# Approximate values from a learned model for possibly hypothetical materials

formula & space group & functional & hole mass (along c) [m_e] \\
\hline
CaK$_2$FrF$_5$ & P$\bar{1}$, no. 2 & ML-r2SCAN & 15 \\
Tl$_3$Cs$_5$O & Cmcm, no. 63 & ML-r2SCAN & 2.7 \\
Li3Sr2NbN4 & P42/mnm & ML-r2SCAN & 2.7 \\
Ca$_2$OSe & I$\bar{4}$2d, no. 122 & ML-r2SCAN & 1.1 \\